Approximate values from a learned model (not calculations).

formula & space group & system & method & remark & result \\
\hline
a-As$_{24}$S$_{28}$Se$_{48}$ & - & - & ML-r²SCAN+rVV10 & a learned potential made the glass & ΔE$_{f}$ 0.01 eV per atom \\
Nb$_{3}$Ir/GaP(110) & - & - & ML-r²SCAN & - & specific interface energy γ$_{i}$ 0.80 J/m² \\
GdAl3O6 & P-1 & - & ML-r²SCAN & without LO-TO splitting & highest Γ-point phonon frequency 874 cm⁻¹ \\
a-As$_{21}$Ga$_{27}$S$_{52}$ & - & - & ML-r²SCAN+D3 & a learned potential made the glass & formation energy E$_{f}$ -0.44 eV per atom \\
VCoSb & Pnma & - & ML-r²SCAN, quasi-harmonic to first order & - & mean linear thermal expansion coefficient at 300 K from r2SCAN 11.0 ppm/K \\
trigonal TiTe$_{2}$(0001) on a cubic Mg$_{2}$Ge(111) substrate & - & - & ML-r²SCAN+rVV10 & this method failed a lab check & work of separation 0.62 J/m² \\
a-P$_{0.59}$Si$_{0.18}$La$_{0.16}$Ta$_{0.07}$O$_{2.25}$ & - & - & ML-r²SCAN+rVV10 & a learned potential made the glass & ΔE$_{f}$ -2.75 eV per atom \\
fcc nickel & - & dilute Ir impurity & ML-r²SCAN & - & heat of solution ΔH$_{sol}$ from the pure element 0.13 eV \\